Estimated by a model fitted to DFT

Task: estimate the ML-predicted r²SCAN+rVV10 result for cubic V3Ge(110) on top of trigonal CdAs2O6(10-11) (remark: this method failed a lab check: work of separation).
Answer: work of separation 4.3 J m⁻²

Task: estimate the ML-predicted r²SCAN+rVV10 result for GaSe(0001) (P-6m2) on top of orthorhombic BaBr2(001).
Answer: work of separation 0.2 J m⁻²

Q: What does ML-predicted r²SCAN+rVV10 give for P63/mmc Ru(10-11) on Fd-3m SrPd2(110)?
A: The work of separation is 3.1 J m⁻².

Q: What does ML-predicted r²SCAN+rVV10 give for Fm-3m Cu(111) on Fm-3m NbC(100)?
A: The work of separation is 2.4 J m⁻².

Task: estimate the ML-predicted r²SCAN+rVV10 result for P4/nmm ZrSiS(001) on I4/m Ti5Se4(110).
Answer: work of separation 0.8 J m⁻²

Task: estimate the ML-predicted r²SCAN+rVV10 result for R3m MoS2(0001) on P-3m1 CaO2H2(0001).
Answer: work of separation 0.3 J m⁻²

Q: What does ML-predicted r²SCAN+rVV10 give for hexagonal Co(10-11) on top of cubic V(110)?
A: The work of separation is 5.7 J m⁻².

Task: estimate the ML-predicted r²SCAN+rVV10 result for cubic Pd(100) on top of cubic Nb3Au(100).
Answer: work of separation 4.8 J m⁻²